Surrogate-model predictions

[estimated r2SCAN+rVV10] Fm-3m TaC(100) on I4/mcm Ta2Si(101): work per unit area to separate the interface into two free surfaces = 3.4 J/m^2
[estimated r2SCAN+rVV10] film of NbGe2(10-10) on NbIr(100): work per unit area to separate the interface into two free surfaces = 4.5 J/m^2
[estimated r2SCAN+rVV10] film of ScTe(10-11) on ZrGe2(010): work per unit area to separate the interface into two free surfaces = 2 J/m^2
[estimated r2SCAN+rVV10] Pm-3m YPt3(110) on Cmcm Nb2B3(010): work per unit area to separate the interface into two free surfaces = 4.7 J/m^2
[estimated r2SCAN+rVV10] Pm-3n Nb3Au(110) on R-3m Sr3P2O8(01-12) (remark: this method failed a lab check: work of separation): work per unit area to separate the interface into two free surfaces = 1.8 J/m^2
[estimated r2SCAN+rVV10] Imma Zn2SnO4(001) [spinel (100)] on P42/nmc HgI2(001): work per unit area to separate the interface into two free surfaces = 0.4 J/m^2
[estimated r2SCAN+rVV10] film of Y2BiO2(103) on Pt2B(0001): work per unit area to separate the interface into two free surfaces = 2.1 J/m^2
[estimated r2SCAN+rVV10] P-3m1 MgCl2(0001) on P42/mnm MgF2(101): work per unit area to separate the interface into two free surfaces = 0.2 J/m^2
[estimated r2SCAN+rVV10] film of Pd7Se4(100) on LaMg3(100): work per unit area to separate the interface into two free surfaces = 3.3 J/m^2
[estimated r2SCAN+rVV10] film of BaAg5(11-21) on Ta(100): work per unit area to separate the interface into two free surfaces = 2.6 J/m^2
[estimated r2SCAN+rVV10] film of Al(111) on NiF2(100) (remark: this method failed a lab check: work of separation): work per unit area to separate the interface into two free surfaces = 0.6 J/m^2
[estimated r2SCAN+rVV10] film of Zn2SnO4(001) [spinel (100)] on Na3OCl(100): work per unit area to separate the interface into two free surfaces = 1.8 J/m^2
[estimated r2SCAN+rVV10] Pbam Ca2SnO4(101) on Pmc21 ScAlN2(110) [wurtzite (10-10)]: work per unit area to separate the interface into two free surfaces = 1.5 J/m^2
[estimated r2SCAN+rVV10] film of Mo5Si3(110) on FePd(101): work per unit area to separate the interface into two free surfaces = 3.8 J/m^2
[estimated r2SCAN+rVV10] Pnma NiGe(101) on Pnma Ca2Si(011) (remark: this method failed a lab check: work of separation): work per unit area to separate the interface into two free surfaces = 2 J/m^2
[estimated r2SCAN+rVV10] Cmce Ga(100) on P-3m1 HfSe2(0001) (remark: this method failed a lab check: work of separation): work per unit area to separate the interface into two free surfaces = 0.4 J/m^2
[estimated r2SCAN+rVV10] film of Ni(111) on CaO(001) (remark: this method failed a lab check: a work of adhesion's change between two substrates): reversible work per unit area to separate the interface into two free surfaces = 1.1 J/m^2
[estimated r2SCAN+rVV10] film of TiGe2(001) on K(111): work per unit area to separate the interface into two free surfaces = 0.9 J/m^2
[estimated r2SCAN+rVV10] film of HfGe2(021) on Au(111): work per unit area to separate the interface into two free surfaces = 2.1 J/m^2
[estimated r2SCAN+rVV10] Pbcn W2C(111) on P2/c GdTaO4(11-1) (remark: this method failed a lab check: work of separation): work per unit area to separate the interface into two free surfaces = 2.3 J/m^2
[estimated r2SCAN+rVV10] film of AgInSe2(110) on KTbS2(10-14): work per unit area to separate the interface into two free surfaces = 0.5 J/m^2
[estimated r2SCAN+rVV10] film of YNi2(100) on ZrSi(010): work per unit area to separate the interface into two free surfaces = 3.2 J/m^2
[estimated r2SCAN+rVV10] film of Re(10-11) on TiSi2(010) [Fddd]: work per unit area to separate the interface into two free surfaces = 4.7 J/m^2
[estimated r2SCAN+rVV10] film of CsCuO(100) on Mg2SiO4(010): work per unit area to separate the interface into two free surfaces = 1.3 J/m^2
[estimated r2SCAN+rVV10] film of YGe(001) on Sb(0001): work per unit area to separate the interface into two free surfaces = 0.8 J/m^2
[estimated r2SCAN+rVV10] film of KZnF3(110) on VFeSb(110): work per unit area to separate the interface into two free surfaces = 1.3 J/m^2
[estimated r2SCAN+rVV10] film of CsCuO(100) on rhombohedral Al2O3(01-12): work per unit area to separate the interface into two free surfaces = 1 J/m^2
[estimated r2SCAN+rVV10] film of ScRh3(111) on Sb(0001): work per unit area to separate the interface into two free surfaces = 2.2 J/m^2
[estimated r2SCAN+rVV10] film of Ag(110) on SrN6(001) (remark: this method failed a lab check: work of separation): work per unit area to separate the interface into two free surfaces = 0.5 J/m^2
[estimated r2SCAN+rVV10] film of HfSi(210) on SrO(100) (remark: this method failed a lab check: work of separation): work per unit area to separate the interface into two free surfaces = 1.1 J/m^2
[estimated r2SCAN+rVV10] film of AgMg(110) on LaScO3(001) (remark: this method failed a lab check: a work of adhesion's change between two substrates): reversible work per unit area to separate the interface into two free surfaces = 1.3 J/m^2
[estimated r2SCAN+rVV10] P42/mnm CoGa3(100) on Fm-3m Pt(111): work per unit area to separate the interface into two free surfaces = 3.8 J/m^2